Surrogate-model predictions for possibly hypothetical materials:

[ML-r2SCAN+rVV10] ordered Al₀.₂Ga₀.₈As (space group Imm2): lattice contribution to the thermal conductivity at 300 K (directional average, single isotope per element, r2SCAN + BTE) = 34 W/m·K
[ML-DFT-r2SCAN] B1 Er14 K7 Li8 S30 (space group Cmcm): lattice contribution to the thermal conductivity at 300 K (directional average, single isotope per element, r2SCAN + BTE) = 1.8 W/m·K
[ML-r2SCAN+rVV10] WMoS8 (space group Pc): lattice contribution to the thermal conductivity at 300 K (directional average, single isotope per element, r2SCAN + BTE) = 8 W/m·K
[ML-DFT-r2SCAN] F4 O2 Rb2 W1 (space group P2₁/m), at 300 K: κ_lat without phonon-isotope scattering = 0.7 W/m·K
[ML-DFT-r2SCAN] B1 F2 O3 Rb1 Zn2 (space group R32), at 300 K: κ_lat without phonon-isotope scattering = 1.4 W/m·K
[ML-DFT-r2SCAN] Cu1 O5 P1 Sc1 (space group Pnma), at 300 K: κ_lat without phonon-isotope scattering = 4 W/m·K
[ML-DFT-r2SCAN] Ni3 O10 Sr4 (space group Pcca), at 300 K: κ_lat without phonon-isotope scattering = 2.2 W/m·K
[ML-DFT-r2SCAN] B1 Cs1 I4 (space group P1̄), at 300 K: κ_lat without phonon-isotope scattering = 0.24 W/m·K
[ML-DFT-r2SCAN] As2 Ca1 Si1 (space group I4̄2d), temperature: 300: lattice contribution to the thermal conductivity at 300 K (directional average, single isotope per element, r2SCAN + BTE) = 1.2 W/m·K
[ML-DFT-r2SCAN] Mg3Cd2HgSe6S (space group I-4): lattice contribution to the thermal conductivity at 300 K (directional average, single isotope per element, r2SCAN + BTE) = 1.7 W/m·K
[ML-r2SCAN+rVV10] Cs1 Nd1 O2 (space group R3̄m), at 300 K: κ_lat without phonon-isotope scattering = 5 W/m·K
[ML-r2SCAN+rVV10] As2 Sr1 Zn2 (space group Pnma), at 300 K: κ_lat without phonon-isotope scattering = 2.1 W/m·K
[ML-r2SCAN+rVV10] Br8 H2 Pu1 Tl1 (space group P1̄), at 300 K: κ_lat without phonon-isotope scattering = 0.4 W/m·K
[ML-DFT-r2SCAN] SrAlPdAuO5 (space group P-1): lattice contribution to the thermal conductivity at 300 K (directional average, single isotope per element, r2SCAN + BTE) = 8 W/m·K
[ML-r2SCAN+rVV10] Bi1 Na1 S1 Se1 (space group C2/m), at 300 K: κ_lat without phonon-isotope scattering = 1.4 W/m·K
[ML-r2SCAN+rVV10] Cd1 O4 Sn3 (space group Pm): lattice contribution to the thermal conductivity at 300 K (directional average, single isotope per element, r2SCAN + BTE) = 3 W/m·K